YPSe$_{4}$ (I4$_{1}$/acd, No. 142) / ML-HSE06 / ε$_{inf}$ 6.55
yttrium digermanate (Y$_{2}$Ge$_{2}$O$_{7}$) (C2/m, No. 12) / ML-HSE06, on the structure from r2SCAN / ε$_{∞}$ (HSE06) 3.13
Sr3Ta3NO9 (Cmcm) / ML-r2SCAN and HSE06 / ε$_{inf}$ 4.50
InCuNd$_{2}$S$_{5}$ (Pnma, No. 62) / ML-HSE06, on the structure from r2SCAN / ε$_{∞}$ (HSE06) 7.68
dysprosium cobaltate (DyCoO$_{3}$) (Pnma, No. 62) / ML-r2SCAN+U and HSE06 / ε$_{inf}$ 5.58
strontium nickel molybdate (Sr$_{2}$NiMoO$_{6}$) (P2$_{1}$/c, No. 14) / ML-HSE06 / ε$_{inf}$ 4.73
SnCaBaSb$_{2}$ (Cmc2$_{1}$, No. 36) / ML-HSE06 / ε$_{inf}$ 13.8
silver indium oxide (AgInO$_{2}$) (R-3m, No. 166) / ML-r²SCAN / ε$_{inf}$ 5.09
BiInSe (Pnma) / ML-r2SCAN and r2SCAN+rVV10 / ε$_{inf}$ 12.7
SrGe$_{6}$N$_{8}$ (Imm2, No. 44) / ML-r²SCAN / ε$_{inf}$ 5.03
Na$_{5}$Y$_{2}$AlTe$_{2}$Au$_{2}$O$_{16}$ (P4/mmm, No. 123) / ML-HSE06 / ε$_{inf}$ 3.56
Zn2Co3O8 (P-1) / ML-PBEsol+U / ε$_{inf}$ 10.3
SnSbF7 (P-1) / ML-HSE06 / ε$_{inf}$ 2.62
Ra2P2(SeO3)3F2 (Cm) / ML-r²SCAN / ε$_{inf}$ 3.04
TaMn2O6 (P21/c) / ML-HSE06 / ε$_{inf}$ 6.78
Sc$_{2}$Cu$_{3}$YS$_{6}$ (R3, No. 146) / ML-HSE06 / ε$_{inf}$ 7.38